Approximate values from a learned model for possibly hypothetical materials:

When Ca2Bi2O5 (P-1) is calculated with ML-hybrid DFT (HSE06), the reflectance in the transparent region below the gap is 0.12. We ran ML-DFT (r2SCAN) on Zn2Pd2Ba (P4/mbm) and found that its electronic DOS at the Fermi energy is 0.35 per eV per atom. We ran ML-DFT (r2SCAN) on LaRh2Ag3 (P-1) and found that its figure of merit ρ0λ is 23 ×10⁻¹⁶ Ω m². When ordered CuAlSe0.5S1.5 (C2) is calculated with ML-DFT (r2SCAN), the single-crystal elastic constant C33 is 128 GPa. When ZnCoPt (C2/m) is calculated with ML-DFT (r2SCAN), the largest atom-resolved magnetic moment is 2.0 μ_B. We ran ML-DFT (r2SCAN) on Li6MnF8 (P-31m) and found that its mean-field transition temperature TMF is 6 K. We ran ML-r2SCAN+rVV10 on Zr0.6P0.18Hf0.14Si0.08O1.76N0.22 glass (remark: a learned potential made the glass) and found that its average coordination number of the cations is 5.7. When W17FeZn36 (P4/mmm) is calculated with ML-DFT (r2SCAN), the magnetisation μ0M is 0.01 T. We ran ML-r2SCAN+U+rVV10 on MnSn2F6 (P42/m) and found that its width of the magnon spectrum is 0.5 meV. When C3H4EuN4O3 (P21/c) (at 300 K) is calculated with ML-DFT (r2SCAN), the percent of heat-carrying phonon scattering due to four-phonon processes is 23. When Ba10Ca3AsN6F13 (P1) is calculated with ML-DFT (r2SCAN), the electronic contribution to the polarizability is 56 Å³ per formula unit. We ran ML-r2SCAN with HSE06 band edges on interstitial O in Bi2Mo5O18 (R32) (in the growth that favours it most) (remark: further charges may be stable) and found that its defect formation energy of the +1 charge state for EF at the valence band edge is 0.8 eV. We ran ML-r2SCAN+rVV10 on La2PdSiSb2 (P3m1) and found that its Debye temperature TD is 247 K. When POF3 (Pnma) is calculated with ML-DD-r2SCANH with spin-orbit coupling, the difference between the lowest direct and fundamental band gaps (E_dir − Eg) in DD-r2SCANH is 0.00 eV. We ran ML-DFT (r2SCAN) on Sc3NiZn2 (Cmmm) and found that its single-crystal elastic constant C12 is 41 GPa. When CaMg2TiO5 (P4mm) is calculated with ML-DFT (r2SCAN), the estimated slope of the minimum direct gap vs. ln(V/V0) is -0.8 eV. When In2GaSn2AsSe6 (P3m1) is calculated with ML-r2SCAN+rVV10 and r2SCAN, the polaron-renormalised hole mass is 0.8 m_e. When Ti11Nb4B20 (Immm) is calculated with ML-DFT (r2SCAN), the reflectance at 650 nm is 52 %. When Zr4AgSb4 (C2) is calculated with ML-DFT (r2SCAN), the volume-normalized absorption cross section of a small nanosphere in water (400–700 nm) is 13 μm²/μm³. We ran ML-DFT (r2SCAN) on a neutral Ga-site vacancy in Mg2GaGe (P21/m) and found that its net magnetic moment of the vacancy supercell relative to the pristine supercell is 0.00 μ_B. We ran ML-DFT (r2SCAN) on Y3Zn3Bi4PdRh4 (P-4m2) and found that its imaginary part of the interband dielectric function at 1.5 eV is 18. When LiScHfS4 (Imma) is calculated with ML-DFT (r2SCAN), the hole Fröhlich coupling constant is 1.8. When HfNbAl4 (F-43m) is calculated with ML-DFT (r2SCAN), the imaginary part of the interband dielectric function at 2 eV is 25. When Tb2CoAuC (P4/mmm) is calculated with ML-DFT (r2SCAN), the single-crystal elastic constant C44 is 43 GPa. When Y8RuAg5 (I-4) is calculated with ML-DFT (r2SCAN), the imaginary part of the interband dielectric function at 0.75 eV is 49. When ThFeGe2 (P21/m) is calculated with ML-DFT (r2SCAN), the largest principal plasma frequency is 2.5 eV. We ran ML-DFT (r2SCAN) on MgNi10V2O16 (R-3m) (at 300 K) and found that its median phonon lifetime (heat-carrying modes) is 19 ps. We ran ML-DFT (r2SCAN) on Au7Zn (Fm-3m) and found that its imaginary part of the interband dielectric function at 1.5 eV is 4.2. When La2Rh3As (Fmmm) is calculated with ML-DFT (r2SCAN), the imaginary part of the interband dielectric function at 2 eV is 23. When Li3Nd3Mg2Si4W6O34 (P2/c) is calculated with ML-DFT (r2SCAN), the single-crystal elastic constant C66 is 49 GPa. We ran ML-DFT (r2SCAN) on BaMg2Ga2N4 (Cm) and found that its max. shear d coefficient is 4 pC/N.